Estimated by a model fitted to DFT

Diffusion of interstitial Co in orthorhombic yttrium fluoride (q = 0) was studied in estimated HSE06, where its migration barrier equals 0.63 eV.